According to ML-r2SCAN, over all directions, HgAg3In3S7 (space group Cm) has an effective mass of electrons of 0.130 m_0.

At the ML-PBE0 level, BaGeO2(CN2) (space group Cm) (remark: without LO-TO splitting) shows a highest optical phonon frequency at Γ of 2279 cm^-1.

According to ML-r2SCAN and r2SCAN+rVV10, Nb2Cu3Te4Au3Se4 (space group P-43m) has a static k value of 9.2.

At the ML-HSE level, SrNaP3F3 (space group P21) shows an electronic dielectric constant of 4.00.

According to ML-r²SCAN, the VPd3/CdTe(001) interface has a specific interface energy γ_i of 0.51 J/m².

According to ML-r²SCAN, a ScPtBa2O3(001) slab (space group P4/nmm) has an E_surf of 0.46 J/m².

According to ML-HSE06 + spin-orbit coupling, the Hg0.125Zn0.75Mg0.125S/AlAs heterojunction, strained to GaSb (001) (remark: this method failed a lab check) has a conduction-band edge of the second layer above that of the first layer of 0.39 eV.

At the ML-r²SCAN level, a dilute Al solute in W (space group Im-3m) shows a ΔH_sol (elemental solute reference) of 0.02 eV.